compound; functional; remark; predicted E_gap (incl. tail states) [eV]
amorphous As67Mg26Y7 oxynitride with 36% N; ML-r2SCAN; a learned potential made the glass; 2.66